At the ML-r2SCAN+rVV10 level, LiVCrSe<sub>6</sub> (lithium vanadium chromium selenide) (No. 24) shows a spin polarisation at the Fermi level of 43 %.
At the ML-r²SCAN level, nickel antimonate (No. 136) shows a total infrared intensity of 6241 km/mol.
According to ML-r²SCAN, Zn<sub>2</sub>Ga<sub>4</sub>CoCu<sub>4</sub>Ir<sub>2</sub>Au<sub>4</sub> (No. 12) has a bulk-to-shear modulus ratio of 3.48.
According to ML-r2SCAN+U, Ag<sub>7</sub>CoF<sub>12</sub> (silver cobalt fluoride) (No. 148) has a bulk-to-shear modulus ratio of 4.86.
At the ML-r2SCAN+U+rVV10 shifted to the HSE06 gap level, Rb2VPdBr5 (Imm2) shows a linear absorption coefficient (direct transitions, 589 nm) of 1.2 per μm.
At the ML-r2SCAN+rVV10 level, La<sub>8</sub>BiP<sub>3</sub>Te<sub>4</sub> (No. 166) shows an absorptive part of the interband relative permittivity at 0.75 eV of 12.0.
According to ML-r2SCAN+rVV10, Ba<sub>8</sub>Ni<sub>3</sub>BPdPt<sub>3</sub> (No. 38) has an absorptive part of the interband relative permittivity at 1.5 eV of 14.8.
According to ML-r²SCAN, Ti<sub>5</sub>Zn<sub>2</sub>Si<sub>2</sub> (titanium zinc silicide) (No. 64) has a lowest plasmon energy of 16.9 eV.